# Properties predicted by machine learning (not first-principles results)

## Na2Y7C2N3 (space group No. 166)
ML-r2SCAN results
reflectance (λ = 450 nm): 25 %

## intermetallic NbMg4Ag (space group No. 51)
ML-r2SCAN results
reflectance (λ = 450 nm): 57 %

## intermetallic Sc2Mg2ZnTc (space group No. 148)
ML-r2SCAN results
reflectance (λ = 450 nm): 56 %

## BaY12C27 (space group P-3m1)
ML-r2SCAN results
reflectance (λ = 450 nm): 18 %

## U3NbC4 (space group Cmmm)
ML-r2SCAN results
reflectance (λ = 450 nm): 42 %

## magnesium hafnium titanium nitride (MgHf2TiN) (space group No. 123)
ML-r2SCAN results
reflectance (λ = 450 nm): 49 %

## intermetallic ScRuZr (space group No. 194)
ML-r2SCAN results
reflectance (λ = 450 nm): 54 %

## nickel bismuth arsenide (Ni3Bi2As) (space group No. 36)
ML-r2SCAN results
reflectance (λ = 450 nm): 54 %

## Sc6InP2Se3 (space group No. 12)
ML-r2SCAN results
reflectance (λ = 450 nm): 32 %

## intermetallic Y5AuBi4 (space group No. 63)
ML-r2SCAN+rVV10 results
reflectance (λ = 450 nm): 42 %

## BaMg2Ti (space group P4/nmm)
ML-r2SCAN results
reflectance (λ = 450 nm): 61 %

## Ba2Pd4Zn3Sn (space group P-1)
ML-r2SCAN results
reflectance (λ = 450 nm): 46 %

## Zr2CN (space group No. 166)
ML-r2SCAN results
reflectance (λ = 450 nm): 23 %

## intermetallic Mg2Pd9Zn (space group No. 123)
ML-r2SCAN results
reflectance (λ = 450 nm): 61 %

## intermetallic V2ZrGa (space group No. 139)
ML-r2SCAN results
reflectance (λ = 450 nm): 53 %

## Nb4AlC2S (space group No. 187)
ML-r2SCAN results
reflectance (λ = 450 nm): 45 %